Rough figures, taken from calculations and perturbed at random.

Within the approximate r2SCAN meta-GGA approximation, the energy of segregation per defect for the Rh Σ11(113) grain boundary with B at interstitial site 1 takes the value about -0.77 eV.
Modelling the junction between the AlN layer and the underlying (0001)-oriented GaN with approximate HSE06 hybrid DFT, one finds that the CBM of AlN relative to GaN is about 1.25 eV.
The predicted metastable (5+/4+) charge transition level below the CBM for N on O's site next to Sr on La's site in hexagonal La2O3 (P-3m1) (remark: the host may rearrange around N_O–Sr_La(+4); N_O–Sr_La(+4) may not be converged), using approximate HSE06 hybrid DFT, is 4.7 eV.
Using approximate r2SCAN meta-GGA, we find that the ΔE_m for 3D migration for Mg hopping between interstitial positions in rhombohedral YOF (charge state +2) (remark: The lowest form's or the saddle's largest moves, in the smaller cell and then in HSE06, add up to over 0.8 Å, so HSE06's value is less sure) is 3.4 eV.
Approximate HSE06 hybrid DFT metastable (5+/4+) charge transition level below the CBM for the complex formed by a N-for-O substitution and a Ta-for-Hf substitution in ordered Hf0.5Zr0.5O2 (Pc, ordered arrangement of the alloy atoms): 5.0 eV.
If you need the ideal work of separation (unrelaxed) for 1L BiOI contacted by PdTe2, approximate r2SCAN+rVV10 gives about 0.09 J m⁻².
Based on approximate HSE06 hybrid DFT, the pairing energy for neutral pair from neutral constituents (> 0 is attractive) for the complex formed by an interstitial C atom and an interstitial N atom in Si is estimated at about 3.08 eV.
[approximate r2SCAN meta-GGA] The highest solute-jump saddle-point energy E_sp for vacancy-assisted diffusion of substitutional Be on Zn sites in ZnSe (charge state -2) is 1.91 eV.
With the approximate HSE06 hybrid DFT functional, the metastable (0/-) charge transition level above the VBM for the complex formed by an Y-for-Hf substitution and an Y-for-Hf substitution in ordered Hf0.5Zr0.5O2 (Pc, ordered arrangement of the alloy atoms) works out to 1.1 eV.
The E(d = 4.37 Å) − E(nearest pair) for q = 0 (lowest found) obtained with approximate r2SCAN meta-GGA for the complex formed by a Be-for-Al substitution and a Hf-for-Al substitution in AlN is about 0.4 eV.
Evaluating the ideal work of separation (unrelaxed) for 1L PdSe2 contacted by Al(100) (remark: the sheet didn't stay whole) with approximate r2SCAN+rVV10 gives about 3.23 J m⁻².
Applied to a Σ9(114) molybdenum grain boundary with sulfur both in interstice 1 and substituted at the tight site, plus carbon in interstice 3, approximate r2SCAN meta-GGA gives the energy of segregation per defect as about -1.51 eV.
Property: CBM of PbTiO3 relative to SmSI; system: Pm-3m PbTiO3(100) on R-3m SmSI(0001) (remark: 4f levels left out); approximate r2SCAN+rVV10 with HSE06 band edges value: about 0.73 eV.
Note that the approximate r2SCAN+rVV10 with HSE06 band edges CBM of ScNbO4 relative to YTaO4 for a ScNbO4(11-1)/YTaO4(11-1) junction is about -0.49 eV.
In the case of Au hopping between interstitial positions in garnet Al5Y3O12 (charge state +1), the ΔE_m for 3D migration from approximate r2SCAN meta-GGA is about 0.80 eV.
Approximate r2SCAN meta-GGA predicts the ΔE_seg (GaN bulk → interface) for Sn in place of Ga or In at the interface of In0.25Ga0.75N on GaN(0001) (2.85×10¹⁴ per cm²) to be about -0.3 eV.
